{"formula": "V (vanadium)", "sg": "P63/mmc", "case": "isolated Ge impurity", "xc": "ML-r2SCAN", "solution enthalpy referenced to the pure solute element [eV]": -1.36}
{"formula": "face-centered cubic zinc", "case": "isolated Ga impurity", "xc": "ML-r2SCAN", "solution enthalpy referenced to the pure solute element [eV]": 0.18}
{"formula": "Ru", "sg": "Fm-3m", "case": "dilute Zr solute", "xc": "ML-r2SCAN", "solution enthalpy referenced to the pure solute element [eV]": -0.72}
{"formula": "Re (rhenium)", "sg": "Im-3m", "case": "isolated Ni impurity", "xc": "ML-r2SCAN", "solution enthalpy referenced to the pure solute element [eV]": 0.28}